All values below are estimates from a machine-learned model of what the named method would give, not calculations or measurements. Some random noise has been added.

Evaluating the overall cluster binding energy (all species neutral, positive when more stable than the fully separated parts) for the vacancy-dopant cluster Ge3SV in diamond cubic elemental silicon with surrogate HSE06 hybrid DFT gives 4.50 eV.
Q: What is the surrogate HSE06 hybrid DFT overall binding energy for the InMg3V cluster in diamond-cubic Ge (remark: all defects neutral)? A: 4.1 eV.
Density functional theory with surrogate HSE06 hybrid DFT puts the binding energy E_b (isolated defects minus complex) for neutral defects for the cobalt–silver complex (Co_Si–Ag_Ge) in zincblende Si0.5Ge0.5 (compositionally ordered alloy) at about 0.5 eV.
Surrogate HSE06 hybrid DFT puts the binding energy (positive if they attract) (between neutral defects) for the arsenic-vacancy pair (AsGe–VGe) in zinc-blende SiGe (an ordered alloy) at 1.4 eV.
In surrogate HSE06 hybrid DFT, the binding energy of the complex (neutral pair from neutral constituents, energy cost of separating the pair) associated with the Fe-Li pair (Fe_{i}–Li_{i}) in zinc-blende Si0.5Ge0.5 (ordered mixed crystal) is 0.76 eV.
For a vacancy with two Te on neighbouring lattice sites in diamond cubic Si with the Nb_i defect attached (remark: all defects neutral), surrogate HSE06 hybrid DFT gives the interstitial-to-cluster binding energy as 2.06 eV.
For reference, the surrogate HSE06 hybrid DFT E_b (positive = bound) for neutral pair from neutral constituents for Cd at the Si position adjacent to Na at the Ge position in zinc-blende GeSi (chemically ordered alloy) is 1.9 eV.
The entry for the Ge–Na complex (Ge_Si–Na_Si) in diamond cubic Si records the surrogate HSE06 hybrid DFT complex binding energy (positive if bound) for neutral defects as about 0.44 eV.
Using surrogate HSE06 hybrid DFT, we find that the binding energy of the complex for neutral pair from neutral constituents (positive means attraction) for the complex formed by a sulfur-for-silicon substitution and a fluorine-for-germanium substitution (S_Si–F_Ge) in zincblende SiGe (an ordered alloy) is about 2.5 eV.
Checked the surrogate HSE06 hybrid DFT trap binding energy (last interstitial only, all species neutral, positive if trapped) for interstitial sulfur added to the Si4V complex in germanium and got about 3.68 eV.
The surrogate HSE06 hybrid DFT result for the binding energy (positive if they attract) (between neutral defects) of the Sc–Mn complex (Sc(Ge)–Mn(i)) in zinc-blende Si0.5Ge0.5 (ordered alloy structure) is 1.5 eV.
Surrogate HSE06 hybrid DFT predicts the total complex binding energy (summed formation energies of the neutral constituents minus that of the neutral cluster) for the vacancy-centred Sb2SV cluster in α-germanium to be 5.4 eV.
The short answer is that the surrogate HSE06 hybrid DFT binding energy of the added interstitial for the defect in diamond-cubic germanium (Fd3̄m) made by adding a single copper interstitial to the vacancy-dopant cluster BiV (remark: all defects neutral) is 2.9 eV.
Based on surrogate HSE06 hybrid DFT, the vacancy-dopant cluster binding energy (amount by which the neutral cluster lies below all its isolated neutral parts) for the vacancy-centred In2As2V cluster in diamond cubic elemental silicon is estimated at about 6.40 eV.
